Surrogate-model predictions

With ML-estimated DFT-HSE06, we obtain for a substitutional As impurity at the Zr site neighboring interstitial Mn in monoclinic zirconium oxide (P2_1/c, #14) (remark: shallow levels aren't counted) a (5+/4+) CTL below the CBM of 4.23 eV.

Calculations on interstitial Co neighboring interstitial vanadium in diamond cubic elemental silicon with ML-predicted DFT-HSE06 (remark: shallow levels aren't counted) yield a (2+/+) CTL below the CBM of 0.69 eV.